Estimates, from a fitted model

For each compound: ML-estimated elastic constant C11 [GPa]; ML-estimated formation enthalpy [eV/atom]; ML-estimated bulk modulus [GPa]; ML-estimated thermal conductivity [W/(cm K)]
Gd₀.₁Ar₀.₉ 10.4, -0.66, 5.6, 0.0245
Cu₀.₂Pt₀.₈ 324, -0.04, 253, 0.52
TiGe₁₂ 129, -0.06, 81, 0.107
GeC 399, 0.12, 198, 5.4
Pb0.33Cd0.67I2 33.4, -0.65, 17.4, 0.00436
Sr3Sc4O9 248, -3.64, 130, 0.0323
V₀.₈₇Mn₀.₁₃ 252, -0.07, 167, 0.302
GeAu3 151, 0.01, 125, 0.248